K3La2YAl2Se9 (C2/m); ML-r²SCAN+rVV10 shifted to the HSE06 gap; Δn (long-wavelength limit) 0.09
orthorhombic BaCaSc2Ag2Se6 (P212121, No. 19); ML-r²SCAN+rVV10 shifted to the HSE06 gap; Δn (long-wavelength limit) 0.07
monoclinic Nb3Fe2SbO13 (P21/m, No. 11); ML-r²SCAN+U shifted to the HSE06 gap; Δn (long-wavelength limit) 0.10
N18H17BrO2S (P-1); ML-r²SCAN+rVV10 shifted to the HSE06 gap; Δn (long-wavelength limit) 0.21
monoclinic Ba12Te3AsP2N3 (C2, No. 5); ML-r²SCAN+rVV10 shifted to the HSE06 gap; Δn (long-wavelength limit) 0.06
tetragonal NaPaOS2 (P4/mmm, No. 123); ML-r²SCAN shifted to the HSE06 gap+SOC; Δn (long-wavelength limit) 0.6
rhombohedral KPaP2 (R-3m, No. 166); ML-r²SCAN+rVV10 shifted to the HSE06 gap; Δn (long-wavelength limit) 0.6
orthorhombic Rb2TiSe3 (Cmcm, No. 63); ML-r²SCAN+rVV10 shifted to the HSE06 gap; Δn (long-wavelength limit) 0.4
VInCuO4 (R-3m); ML-r²SCAN+U shifted to the HSE06 gap; Δn (long-wavelength limit) 0.20
monoclinic LaTi2Al2GaHgO11 (P21/c, No. 14); ML-r²SCAN shifted to the HSE06 gap; Δn (long-wavelength limit) 0.07
orthorhombic Ba5SeTe4 (Immm, No. 71); ML-r²SCAN+rVV10 shifted to the HSE06 gap; Δn (long-wavelength limit) 0.0020
CsNaGeF6 (Pbcm); ML-r²SCAN shifted to the HSE06 gap; Δn (long-wavelength limit) 0.003
monoclinic B4H5CdN2O4P (P21/c, No. 14); ML-r²SCAN+rVV10 shifted to the HSE06 gap; Δn (long-wavelength limit) 0.05
tetragonal Cs2BaMgSb2 (P-4m2, No. 115); ML-r²SCAN+rVV10 shifted to the HSE06 gap; Δn (long-wavelength limit) 0.05
monoclinic Mg2Fe3VO8 (C2/m, No. 12); ML-r²SCAN+U shifted to the HSE06 gap; Δn (long-wavelength limit) 0.09
monoclinic RbRh5S8 (C2/m, No. 12); ML-r²SCAN shifted to the HSE06 gap; Δn (long-wavelength limit) 0.3